cubic RePoSe (F-43m) | ML-r2SCAN | vibrational free energy (200 K) 0 meV/atom
orthorhombic Ca5MgMn6 (Immm) | ML-r2SCAN | colour CIELAB (L*) 79
hexagonal Sr2TeSe (P63/mmc) | ML-r2SCAN+rVV10 | electron density of states mass 1.0 m_e
hexagonal CeRh3B2 (P6/mmm) | ML-r2SCAN | absorption of a small sphere in water (700 to 1350 nm) 4.3 μm²/μm³
P63/mmc NiSb(10-10) on Fd-3m Co3O4(100) | ML-r2SCAN+rVV10 | interface dipole -0.8 eV
orthorhombic YAuCo (Pnma) | ML-r2SCAN | states at the Fermi level 0.50 per eV per atom
orthorhombic Ag2BeCeS4 (Pmn21) | ML-r2SCAN+rVV10 and r2SCAN | hole polaron mass 1.2 m_e
glassy Si0.76B0.15Al0.09OxNy (N/(N+O) = 0.4) | ML-r2SCAN+rVV10 (remark: a learned potential made the glass) | mean bond length 1.66 Å
monoclinic Hf3Tl2C2 (C2/m) | ML-r2SCAN | longitudinal sound speed 3.9 km/s
tetragonal Ca2InSiAgH4O8 (I-4) | ML-r2SCAN shifted to the HSE06 gap | refractive index at 589 nm 1.8
monoclinic NaTlCdSe3 (P21) | ML-r2SCAN + SOC | conduction spin splitting 0 meV
monoclinic Na3AcLa2S6 (C2/m), at 300 K | ML-r2SCAN+rVV10 | frequency below which heat is carried (50%) 41 cm-1